Machine-learning estimates, not calculations

Task: estimate the surrogate HSE06 result for Al occupying one Hf site directly beside Sr at a site normally held by Hf in monoclinic HfO2 (P21/c) (remark: shallow levels aren't counted).
Answer: E(-1/-3) − E_VBM 1.98 eV